Machine-learning estimates for real and hypothetical materials.

a-Ga0.45Se0.35Y0.2 was studied in ML-DFT (r2SCAN) (remark: a learned potential made the glass), where its static dielectric constant equals 18.0.

Within ML-DFT (r2SCAN), amorphous Si78Al22 oxynitride with 95% N (remark: a learned potential made the glass) is found to have a static dielectric constant of 9.0.

a-Te0.57Si0.24Ge0.13Sb0.06 was studied in ML-DFT (r2SCAN) (remark: a learned potential made the glass), where its static dielectric constant equals 15.8.

amorphous Si71Zr20S9 oxide was studied in ML-DFT (r2SCAN) (remark: a learned potential made the glass), where its static dielectric constant equals 5.56.